Surrogate-model predictions.

Calculations on Y$_2$NbVO$_8$ (Pm) with ML-r2SCAN, with HSE06's ε∞ yield a total (electronic + ionic) dielectric constant of 16. With ML-r2SCAN+U, with HSE06's ε∞, we obtain for Gd$_2$Mo$_2$O$_9$ (P2$_1$/c) a total (electronic + ionic) dielectric constant of 16. Calculations on HfThZn$_6$Sn$_3$Se$_{12}$O$_4$ (Cm) with ML-r2SCAN meta-GGA yield a total (electronic + ionic) dielectric constant of 13. With ML-r2SCAN and r2SCAN+rVV10, we obtain for Zn12Ga2Te5Se10 (P21/c) a total (electronic + ionic) dielectric constant of 10. Calculations on Ca$_2$SiSe$_4$ (Ama2) with ML-r2SCAN and r2SCAN+rVV10 yield a total (electronic + ionic) dielectric constant of 11. Calculations on C$_{16}$H$_{12}$F$_3$NO$_4$S (P$\bar{1}$) with ML-r2SCAN and r2SCAN+rVV10 yield a total (electronic + ionic) dielectric constant of 3.8. Calculations on Fe$_2$MoO$_6$ (P321) with ML-r2SCANh yield a total (electronic + ionic) dielectric constant of 53. Calculations on SrLaRaTaO6 (Pc) with ML-r2SCAN meta-GGA yield a total (electronic + ionic) dielectric constant of 32. Calculations on W(AsO$_3$)(AsO$_4$) (P2$_1$/m) with ML-r2SCAN meta-GGA yield a total (electronic + ionic) dielectric constant of 10. Calculations on ZnGa$_2$Se$_4$ (P3$_1$) with ML-r2SCAN and r2SCAN+rVV10 yield a total (electronic + ionic) dielectric constant of 10. Calculations on In$_8$Ir$_3$Au$_3$Se$_8$S$_6$ (Pca2$_1$) with ML-r2SCAN meta-GGA yield a total (electronic + ionic) dielectric constant of 17. With ML-r2SCAN+U, with HSE06's ε∞, we obtain for Ca$_3$FeO$_4$ (Pm$\bar{3}$m) a total (electronic + ionic) dielectric constant of 21.